Estimated by a model fitted to DFT

- ZnTe, diffusion of Te-site O via Te vacancies, q = -2: ML-estimated hybrid DFT (HSE06) migration barrier 2.14 eV
- zinc-blende ZnS, interstitial Re diffusion, q = -1: ML-DFT (r2SCAN) migration barrier 1.12 eV
- 4H-SiC, diffusion of C-site Bi via C vacancies, q = +1: ML-estimated hybrid DFT (HSE06) migration barrier 6.31 eV
- AlAs, interstitial Si diffusion, q = 0: ML-estimated hybrid DFT (HSE06) migration barrier 1 eV
- garnet Al5Y3O12, interstitial Hf diffusion, q = +4: ML-DFT (r2SCAN) migration barrier 1.63 eV
- GaSb, diffusion of Ga-site Ge via Ga vacancies, q = -1: ML-estimated DFT (r2SCAN) migration barrier 1.65 eV
- ZnSe, diffusion of Se-site I via Se vacancies, q = +3: estimated hybrid DFT (HSE06) migration barrier 1.65 eV
- Al2O3 in C2/m, Ru migration by the interstitial mechanism, θ-phase, charge +3: estimated DFT (r2SCAN) migration barrier 1.35 eV
- Si in Fd-3m, Zr migration by the interstitial mechanism, diamond-cubic, charge 0: ML-predicted DFT (r2SCAN) migration barrier 2.21 eV
- bulk 2H-WS2, interstitial Pd diffusion, q = +1: ML-DFT (r2SCAN) migration barrier 0.97 eV
- bulk 2H-MoS2, interstitial H diffusion, q = -1: estimated DFT (r2SCAN) migration barrier 0.64 eV
- ZrO2 in P42/nmc, Ga migration by the vacancy mechanism, tetragonal, on Zr's site, paired with a vacancy of Zr, charge -5: ML-estimated DFT (r2SCAN) migration barrier 2.52 eV
- diamond-cubic C, diffusion of C-site Ba via C vacancies, q = -2: ML-predicted hybrid DFT (HSE06) migration barrier 9.29 eV
- rhombohedral AlLaO3, interstitial vanadium diffusion, q = +1: ML-hybrid DFT (HSE06) migration barrier 1.49 eV
- β-Si3N4, interstitial Pt diffusion, q = +2: estimated DFT (r2SCAN) migration barrier 0.7 eV
- ZnO, interstitial F diffusion, q = +1: surrogate hybrid DFT (HSE06) migration barrier 1.69 eV